crystal & symmetry & system & theory & surface formation energy [J/m²] \\
\hline
Cu3Li & #221 & (110) facet & ML-PBEsol & 1.48 \\